Approximate values: calculated results with some random noise added.

Next is migration of the zirconium interstitial in monoclinic HfO2 (net charge +4), where approximate HSE06 puts the migration energy along [1 0 0] at about 2.16 eV.
The approximate r2SCAN data give the vacancy formation energy (E_vf) for Co migration by the vacancy mechanism in Ag (Fm-3m, fcc, on Ag's site, paired with a vacancy of Ag) as about 0.7 eV.
The approximate HSE06 + spin-orbit coupling conduction-band offset (In0.25Ga0.75P minus Al0.75Ga0.25As0.4375P0.5625) for the Al0.75Ga0.25As0.4375P0.5625/InGaP (In fraction 0.25) heterojunction, strained to GaAs (110) is 0.47 eV.
The approximate r2SCAN number for the energy on the substitutional site in the interior of Ge relative to the main interface site of a substitutional P impurity (Ge or Si site) at the Ge-on-Si(111) interface (at a coverage of 1.95 × 10¹⁴ atoms cm⁻²) is about 0.35 eV.
In the approximate r²SCAN+rVV10 description of monolayer GaSe on V(110) (remark: the sheet didn't stay whole), the rigid work of separation is 4.1 J/m^2.
This section concerns the vacancy–silver complex (VZn–AgZn) in wurtzite ZnO (P63mc), whose E_bind (neutral defects, positive = bound) in approximate HSE06 is about 0.9 eV.
In approximate r²SCAN+rVV10 with HSE06 band edges, the conduction-band offset (Ag2O minus InBr) associated with cubic Ag2O(110) grown on orthorhombic InBr(110) is -0.7 eV.
In this work, the valence-band offset (In0.5Ga0.5As minus InP) for In0.5Ga0.5As/InP on AlAs0.5625Sb0.4375(001) at the approximate HSE06 + spin-orbit coupling level is about 0.5 eV.
For orthorhombic NaAlF4(010) grown on antifluorite K2S(110), we find the approximate r²SCAN+rVV10 with HSE06 band edges valence-band offset (NaAlF4 minus K2S) to be -5.79 eV.
